Learned estimates of DFT results for materials that may not exist:

At the ML-r²SCAN level, TiSi39C40 (space group Cm) shows a m_h* of 0.95 m0.
At the ML-r2SCAN+rVV10 level, InSnS3 (space group P-31m, #162) shows a m_h* of 1.02 m0.
At the ML-r2SCAN+rVV10 level, Rb4La3BiS8 (space group R-3m) shows a m_h* of 1.65 m0.
According to ML-r²SCAN, Cs2LaEuP9O26 (space group I-4) has a m_h* of 48 m0.
At the ML-r²SCAN level, CuCo4InSe8 (space group F-43m) shows a m_h* of 2.99 m0.
According to ML-r2SCAN+U, Mn3Mo(PO4)6 (space group R3, #146) has a m_h* of 13.8 m0.
At the ML-r2SCAN+U level, Ba2YPuO6 (space group I4/m, #87) shows a m_h* of 7.7 m0.
At the ML-r2SCAN+U level, Pb4Co7(PO4)6 (space group Cm) shows a m_h* of 10.8 m0.
At the ML-r2SCAN+rVV10 level, Sr6Ca2MgTe9 (space group P-3m1, #164) shows a m_h* of 0.70 m0.
According to ML-r²SCAN, Sr6Ca2Gd3Bi5O24 (space group C2/m) has a m_h* of 2.12 m0.
According to ML-r²SCAN, MgB2O2(OH)4 (space group C2/c, #15) has a m_h* of 6.3 m0.
At the ML-r2SCAN+U level, La6Nd4Ge2Te3O25 (space group Cmcm, #63) shows a m_h* of 4.1 m0.
According to ML-r2SCAN+rVV10, Ba16OTe15 (space group R3m, #160) has a m_h* of 1.27 m0.
At the ML-r2SCAN+U level, Na2Li3Fe5O10 (space group R-3m) shows a m_h* of 2.55 m0.
According to ML-r2SCAN+U, Mn5Zn6Hg9S10F30 (space group P-3m1, #164) has a m_h* of 5.9 m0.
According to ML-r2SCAN+U, K6Ba6SiPb6O17 (space group P2_1/m, #11) has a m_h* of 2.37 m0.
According to ML-r²SCAN, NaLaCu2F8 (space group I422, #97) has a m_h* of 28.2 m0.
According to ML-r²SCAN, Ca2(SiN2)Br2 (space group C2/m, #12) has a m_h* of 1.91 m0.
According to ML-r2SCAN+rVV10, LiTl2RhBr6 (space group P-3m1, #164) has a m_h* of 2.14 m0.
According to ML-r2SCAN+rVV10, Rb2CeAc2S6 (space group Cm, #8) has a m_h* of 2.66 m0.
According to ML-r2SCAN+rVV10, C13H10ClFO3S2 (space group P-1) has a m_h* of 8.3 m0.
According to ML-r²SCAN, Cs2LiAlF6 (space group R-3m, #166) has a m_h* of 12.6 m0.
According to ML-r2SCAN+rVV10, C8H10I2N6Zn (space group P-1) has a m_h* of 5.9 m0.
At the ML-r²SCAN level, TiAs2O7 (space group Pa-3) shows a m_h* of 8.0 m0.
At the ML-r²SCAN level, Rb2MgNiF6 (space group Fm-3m) shows a m_h* of 15.1 m0.
According to ML-r2SCAN+rVV10, K4Li7AgP4Se16 (space group P-42_1c, #114) has a m_h* of 1.91 m0.
According to ML-r²SCAN, SrHo2Al2O7 (space group I4/mmm) has a m_h* of 1.48 m0.
According to ML-r2SCAN+rVV10, BiBrCl4 (space group C2/c, #15) has a m_h* of 4.7 m0.
According to ML-r²SCAN, Pb2NbO2(SeO3)2Cl (space group P2_1, #4) has a m_h* of 4.1 m0.
According to ML-r²SCAN, SrGe2O4 (space group P2_1/c, #14) has a m_h* of 4.0 m0.
At the ML-r²SCAN level, RbLiTi3O7 (space group Fmmm, #69) shows a m_h* of 3.9 m0.
At the ML-r2SCAN+rVV10 level, Cs3Na2Sr3Y3Al3Se16 (space group Cm, #8) shows a m_h* of 2.58 m0.